ML estimates for known or invented materials (not simulated directly)

- NbRu (101) (P4/mmm) on AlN (10$\bar{1}$0) (P6$_3$mc): ML-r2SCAN+rVV10 with HSE06 band edges (remark: this method failed a lab check) Φ$_{Bn}$ 2.71 eV